HfPdO4 [I41/a], (101) surface, from the bulk band edges by ML-r²SCAN -> valence band maximum below the vacuum level 6.69 eV
Ce2Co6MoN9 [No. 148] by ML-HSE -> shear modulus 84 GPa
Y2SiO5(001)–Ti(0001) interface by ML-r²SCAN+rVV10 with HSE06 band edges -> n-SBH 2.07 eV
AgBi2O10TaTe2 [No. 2] by ML-HSE -> estimated bandgap 3.58 eV
CrLiO12Pa2Ta2 [No. 82] by ML-HSE -> estimated bandgap 3.96 eV
Cu2IrMg4TiZn2 [No. 44] by ML-r²SCAN -> bulk modulus 92 GPa
BCo3GdZn(11-20) surface [No. 191] by ML-r²SCAN -> surface energy γ 1.98 J m-2
Ge3Bi2Se6 [R-3], (10-11) surface, from the bulk band edges by ML-r²SCAN+rVV10 -> valence band maximum below the vacuum level 5.01 eV
Ba9BiO24V5 [No. 166] by ML-r²SCAN -> bulk modulus 69 GPa
amorphous Se-S-Ge (23 at.% S and 11 at.% Ge, balance Se) by ML-r²SCAN+rVV10 (remark: a learned potential made the glass) -> formation energy -0.01 eV per atom
AlC16Ga3N4Sn16 [No. 36] by ML-GW (G0W0@r²SCAN) -> estimated bandgap 1.12 eV
1L SnS2 contacted by Pt(100) by ML-r²SCAN+rVV10 -> unrelaxed work of separation W_sep 2.75 J m-2